Estimates for ideal, clean interfaces

Within ML-predicted r2SCAN+rVV10, P6322 BaAl2O4(0001) on Pnma GdAlO3(110) is found to have a work of separation W_sep of 2.4 J/m².
Within ML-predicted r2SCAN+rVV10, indium (101) on tantalum monoboride (101) (CrB type) (remark: this method has passed no lab check, and failed one on pairs that react) is found to have a work of separation W_sep of 2.4 J/m².
an orthorhombic dicalcium stannide (100)/trigonal calcium magnesium nitride (10-11) junction was studied in ML-predicted r2SCAN+rVV10, where its work of separation W_sep equals 0.8 J/m².
an orthorhombic Ir3Si4 (100)/orthorhombic tin sesquisulfide (001) junction was studied in ML-predicted r2SCAN+rVV10 (remark: this method failed a lab check: work of separation), where its work of separation W_sep equals 1.2 J/m².
an α-Co2Si (101)/rhombohedral bismuth triiodide (01-12) junction was studied in ML-predicted r2SCAN+rVV10 (remark: this method failed a lab check: work of separation), where its work of separation W_sep equals 1.6 J/m².
a cubic ytterbium (100)/hexagonal gallium nitride (10-10) junction was studied in ML-predicted r2SCAN+rVV10 (remark: this method failed a lab check: work of separation), where its work of separation W_sep equals 1.9 J/m².
a tantalum nitride (10-10) [P-6m2]/cubic TiW (100) [bcc (100)] junction was studied in ML-predicted r2SCAN+rVV10, where its work of separation W_sep equals 3.5 J/m².
an orthorhombic molybdenum digermanide (101)/tetragonal praseodymium oxytelluride (101) junction was studied in ML-predicted r2SCAN+rVV10 (remark: this method failed a lab check: work of separation), where its work of separation W_sep equals 1.1 J/m².
palladium (111) on niobium disilicide (11−21) (C40 type) was studied in ML-predicted r2SCAN+rVV10 (remark: this method has passed no lab check, and failed one on pairs that react), where its work of separation W_sep equals 4.5 J/m².
an oP10-CrB4 (001)/body-centered cubic lithium (111) junction was studied in ML-predicted r2SCAN+rVV10, where its work of separation W_sep equals 2.5 J/m².
Within ML-predicted r2SCAN+rVV10, a titanium disilicide (010) [Fddd]/trigonal lanthanum oxysulfide (0001) junction (remark: this method failed a lab check: work of separation) is found to have a work of separation W_sep of 1.2 J/m².
an orthorhombic CaAg (001)/cubic ScPt (110) junction was studied in ML-predicted r2SCAN+rVV10, where its work of separation W_sep equals 1.7 J/m².
Within ML-predicted r2SCAN+rVV10, Sb(0001) on B-ended ScB2(0001) (aluminium diboride structure) (remark: this method has passed no lab check, and failed one on pairs that react) is found to have a work of separation W_sep of 1.4 J/m².
Within ML-predicted r2SCAN+rVV10, an orthorhombic Nb2B3 (010)/D88 pentatitanium trisilicide (10-11) junction is found to have a work of separation W_sep of 4.6 J/m².
an orthorhombic calcium sulfate (001)/trigonal lanthanum oxysulfide (0001) junction was studied in ML-predicted r2SCAN+rVV10, where its work of separation W_sep equals 0.5 J/m².
a cubic YIr2 (110)/orthorhombic YGe (001) junction was studied in ML-predicted r2SCAN+rVV10, where its work of separation W_sep equals 3.1 J/m².